Surrogate-model predictions

formula  system  functional  remark  E(+1/0) − E_VBM [eV]
3C-SiC  F_Si substitution beside B substituting for C  surrogate HSE06  shallow levels aren't counted  1.19